Rough figures, taken from calculations and perturbed at random.

The binding energy (positive if they attract) (Fermi level at the conduction band's bottom) obtained with approximate HSE for C on O's site next to N on O's site in bixbyite In2O3 (Ia-3) is 2.9 eV.
If you need the binding energy (positive if they attract) (Mg_Si(-1) + N_O(0) → Mg_Si–N_O(-1)) for the Mg(Si)–N(O) pair in α-quartz SiO₂ (remark: Mg_Si–N_O can rearrange into a lower defect), approximate r²SCAN gives 0.90 eV.
We consider the C(O)–Y(Hf) pair in ferroelectric orthorhombic HfO₂, for which the approximate PBE0 binding energy (positive if they attract) (C_O(+2) + Y_Hf(-1) → C_O–Y_Hf(+1)) is about 0.6 eV.
For F on O's site next to a vacancy of O in wurtzite BeO (P63mc), the binding energy (positive if they attract) (F_O(0) + v_O(0) → F_O–v_O(0)) expected from approximate r²SCAN is about 1.3 eV.
For Al on Hf's site next to Ga on Hf's site in HfZrO4 (Pc, an ordered alloy) (remark: some electrons of Al_Hf–Ga_Hf(-4) may be the host's own; Al_Hf–Ga_Hf(-4) may not be converged; some electrons of Ga_Hf(-3) may be the host's own; the host may rearrange around Ga_Hf(-3)), the approximate HSE binding energy (positive if they attract) (Al_Hf(-1) + Ga_Hf(-3) → Al_Hf–Ga_Hf(-4)) is 0.14 eV.
Entry for the B(C)–Si(C) pair in 4H-SiC (P6₃mc): approximate r²SCAN binding energy (positive if they attract) (B_C(0) + Si_C(+1) → B_C–Si_C(+1)) = about 1.36 eV.
Our approximate PBE0 estimate of the binding energy (positive if they attract) (Mg_Hf(-2) + Si_Hf(-1) → Mg_Hf–Si_Hf(-3)) for the Mg(Hf)–Si(Hf) pair in monoclinic HfO₂ (P2₁/c) (remark: some electrons of Mg_Hf–Si_Hf(-3) may be the host's own) is about 0.12 eV.
Result for the O(N)–Va(N) pair in GaN, approximate r²SCAN level, binding energy (positive if they attract) (O_N(+1) + v_N(+1) → O_N–v_N(+2)): -0.17 eV.
If approximate HSE is used for the Zn(Sn)–Hᵢ pair in rutile SnO₂ (P4₂/mnm), the resulting binding energy (positive if they attract) (Fermi level at the conduction band's bottom) is 1.5 eV.
The value we adopt for the approximate HSE binding energy (positive if they attract) (Si_Hf(0) + O_i(-2) → Si_Hf–O_i(-2)) of the Si(Hf)–Oᵢ pair in ordered Hf₀.₅Zr₀.₅O₂ (Pc, ordered arrangement of the alloy atoms) is about 1.1 eV.
Property: binding energy (positive if they attract) (Ca_Ga(-1) + Si_Ga(+1) → Ca_Ga–Si_Ga(0)); system: Ca on Ga's site next to Si on Ga's site in wurtzite GaN (P63mc); approximate HSE value: about 0.38 eV.
Going by approximate HSE, the binding energy (positive if they attract) (Al_Si(-1) + C_Si(0) → Al_Si–C_Si(-1)) for Al on Si's site next to C on Si's site in α-quartz SiO2 (P3221) should be 0.4 eV.
This section concerns As on Ge's site next to Si on Ge's site in rutile GeO2 (P42/mnm), whose binding energy (positive if they attract) (As_Ge(+1) + Si_Ge(0) → As_Ge–Si_Ge(+1)) in approximate HSE is 0.38 eV.
Note on Si on Ga's site next to a vacancy of In in CuAu-I ordered InGaAs2 (P-4m2, an ordered alloy) (remark: Si_Ga–v_In can rearrange into a lower defect; v_In can rearrange into a lower defect): binding energy (positive if they attract) (Si_Ga(+1) + v_In(-1) → Si_Ga–v_In(0)) with approximate HSE is 0.45 eV.
